ML-r2SCAN gives tetragonal Rh2CeP2 in P4/nmm, no. 129 an energy of formation of -1.24 eV/atom.

ML-GW (G₀W₀@r2SCAN) gives K2TiSiO5 in P4/nmm an estimated band gap of 6.63 eV.